# Output of a DFT surrogate for materials that may not exist

Calculations on amorphous HfO₂ with a Pd₃W metal gate with ML-r²SCAN (remark: a learned potential made the glass; this method failed a lab check) yield an effective work function of 4.4 eV.
With ML-r²SCAN, we obtain for amorphous HfO₂ with a largely disordered HfSb metal gate (remark: a learned potential made the glass; this method failed a lab check) an effective work function of 3.6 eV.
With ML-r²SCAN, we obtain for amorphous Al₂O₃ with a Sn₃Hf metal gate, interfacial oxygen 2 nm⁻² (remark: a learned potential made the glass; this method failed a lab check) an effective work function of 4.3 eV.
With ML-r²SCAN, we obtain for amorphous ZrO₂ with a MgSi metal gate (remark: a learned potential made the glass; this method failed a lab check) an effective work function of 3.6 eV.